1. SiSn3SeS7 (P3221): ML-r2SCAN shifted to the HSE06 gap refractive index for 589 nm light polarised normal to the c axis 2.8
2. Pd4CuGa2Sc2Ba20 (P-3m1): ML-DFT (r2SCAN) atomic volume 49 A^3/atom